* bilayer of AgCTeO3F3: ML-r2SCAN+rVV10 (remark: this method failed a lab check) ideal work of separation 0.280 J/m2
* Al3Sc(111)/BaWO4(101) (scheelite type): ML-r2SCAN+rVV10 (remark: this method failed a lab check) work of separation W_sep 0.57 J/m2
* Ga7BN8 (space group Cm), Fe_Ga defect: ML-r2SCAN with HSE06 band edges (remark: further charges may be stable) trap level E_t − E_v (+/0) 0.60 eV
* Dy3Ag10Pd8Au9 (space group P4212): ML-r2SCAN shear modulus of elasticity 36.6 GPa